Learned estimates of DFT results (not calculations).

Task: estimate the ML-r2SCAN+rVV10 result for amorphous InSbTeSe (atomic ratio In:Sb:Te:Se = 15:16:27:42) (remark: a learned potential made the glass).
Answer: density 5.51 g cm⁻³